Estimates from a network trained on simulations for materials that may not exist (not calculations):

Within ML-r2SCAN meta-GGA, cubic Be₄CoTi(210) surface (F4̄3m) is found to have a surface energy γ of 2.92 J/m².

Pd(001) on a B-type pentoxide-structured Ta₂O₅(110) substrate was studied in ML-r²SCAN+rVV10 with HSE06 band edges, where its Schottky barrier to the conduction band equals 2.34 eV.

Within ML-r2SCAN meta-GGA, monoclinic CuF₆GaRb (C2) is found to have a formation energy of -2.60 eV per atom.

Ca3AsCl3 (P3m1) was studied in ML-r²SCAN+rVV10, where its shear modulus μ equals 16.6 GPa.